Machine-learning estimates for possibly hypothetical materials.

ML-DFT-r2SCAN run on eta-Mo3Ni3C, (110) face finished: vacuum work function = 4.3 eV
ML-DFT-r2SCAN run on Co3TeO8 in R-3m, (0001) surface finished: vacuum work function = 7.1 eV
ML-DFT-r2SCAN run on V-Ni-Pt compound VNiPt in No. 47, (110) face finished: vacuum work function = 4.9 eV
ML-r²SCAN+rVV10 run on Nb3Cu10Te14As in No. 166, (11-26) face finished: vacuum work function = 5.0 eV
ML-DFT-r2SCAN run on zirconium nickel phosphide (ZrNi4P2) in No. 136, (201) face finished: vacuum work function = 4.4 eV
ML-DFT-r2SCAN run on YGaSi in P-6m2, (11-21) surface finished: vacuum work function = 4.1 eV
ML-r²SCAN+rVV10 run on Zr-Ta-Ga compound Zr3TaGa8 in No. 166, (0001) face finished: vacuum work function = 4.3 eV
ML-DFT-r2SCAN run on tantalum manganese silicide (Ta3Mn7Si6) in No. 189, (10-10) face finished: vacuum work function = 4.6 eV
ML-DFT-r2SCAN run on ErAg2Zn in P63/mmc, (10-11) surface finished: vacuum work function = 3.5 eV
ML-r²SCAN+rVV10 run on platinum cadmium antimonide (Pt2CdSb) in No. 225, (110) face finished: vacuum work function = 4.6 eV
ML-DFT-r2SCAN run on Ca4IrZn in C2/c, (110) surface finished: vacuum work function = 2.7 eV
ML-DFT-r2SCAN run on ZrPdGe in Pmmn, (120) surface finished: vacuum work function = 4.2 eV
ML-DFT-PBEsol run on zirconium titanium oxide (Zr6Ti2O) in No. 128, (101) face finished: vacuum work function = 3.6 eV
ML-DFT-r2SCAN run on Nb22V6B23 in Pm, (001) surface finished: vacuum work function = 3.8 eV
ML-DFT-r2SCAN run on Ti2MoRe in Fm-3m, (331) surface finished: vacuum work function = 4.2 eV
ML-r²SCAN+rVV10 run on silver scandium zirconium sulfide (Ag2ScZr2S6) in No. 162, (10-11) face finished: vacuum work function = 4.6 eV